These calculated values have been blurred a little, so none is exact

| Crystal | Symmetry | Case | Theory | Remark | Result |
|---|---|---|---|---|---|
| SnO2 | - | vacancy-mediated F_O (V_O partner) carrying total charge +1, rutile | approximate HSE06 | The lowest form has the vacancy as far from the guest as the definition allows, so they may repel, and be kept together only by the definition; In r2SCAN, at the highest saddle, a mostly filled level lies 0.13 eV above the host's conduction edge, so with that method's gap the defect may not hold this charge there | migration barrier (in all three dimensions) 2.63 eV |
| theta-Al2O3 | - | O monovacancy with the Al monovacancy as its nearest neighbour | approximate HSE06 | - | -2/-3 level, VBM-referenced 5.41 eV |
| monoclinic HfO2 | P21/c | Ti on the Hf sublattice and Al substituting for Hf on neighbouring sites | approximate HSE06 | - | defect-pair binding energy for Al_Hf(-1) + Ti_Hf(0) → Al_Hf–Ti_Hf(-1) 0.53 eV |
| Y2O3 | - | Na in interstitial configuration carrying total charge +1, bixbyite | approximate r2SCAN | - | kinetic barrier to long-range diffusion (in all three dimensions) 1.05 eV |
| 2H-MoS2 | P63/mmc | P at a S site paired with a Ta_Mo substitution | approximate HSE06 | - | ε(0/-1) above the valence band maximum 0.52 eV |
| MgO | - | interstitial Au atoms carrying total charge -1, rock-salt | approximate r2SCAN | - | long-range migration barrier (in all three dimensions) 0.9 eV |
| monoclinic ZrO2 | - | substitutional Ge on the Zr sublattice paired with Nb on the Zr site | approximate HSE06 | - | +2/+1 ionization level above the VBM 0.59 eV |
| β-Ga2O3 | - | complex of N on the O site and Zr substituting for Ga | approximate HSE06 | - | binding energy evaluated at mid-gap -0.16 eV |